Machine-learning estimates, not calculations

Crystal, Space group, System, Method, Result
monoclinic ZrO2, P21/c, F on O's site next to interstitial Co, ML-estimated HSE06, binding energy Eb for Fermi energy at mid-gap (positive = bound) -0.2 eV
4H-SiC, -, defect pair of a titanium-for-silicon substitution and a cobalt interstitial (Ti_{Si}–Coᵢ), estimated HSE06, binding energy Eb for Fermi energy at the conduction band edge (positive = bound) 0.98 eV
wurtzite AlN, -, defect pair of an iron-for-aluminum substitution and a vacancy on the aluminum sublattice (Fe_{Al}–V_{Al}), ML-estimated HSE06, binding energy Eb for neutral defects (positive = bound) 0.27 eV
orthorhombic HfO₂, #29, defect pair of an arsenic-for-hafnium substitution and a hydrogen interstitial (As_{Hf}–Hᵢ), estimated HSE06, binding energy Eb for As_{Hf}[-1] + Hᵢ[-1] → (As_{Hf}–Hᵢ)[-2] (positive = bound) 0.78 eV